* Ca$_{2}$B$_{6}$O$_{11}$ (201) surface (P4bm, #100): ML-DFT (r2SCAN) ionization potential 6.52 eV
* rhombohedral SrSn$_{2}$As$_{2}$ (0001)/cubic Ho$_{2}$O$_{3}$ (110) interface: ML-r²SCAN+rVV10 with HSE06 band edges (remark: this method failed a lab check; 4f levels left out) n-type barrier height 2.40 eV
* InGaP2 (I-42d), Mg on Ga's site: ML-r²SCAN+rVV10 with HSE06 band edges (remark: further charges may be stable) transition level ε(0/-) measured from the VBM 0.03 eV
* Yb2V10GaPd2Ru8 (R3m): ML-DFT (r2SCAN) intraband plasma frequency 2.07 eV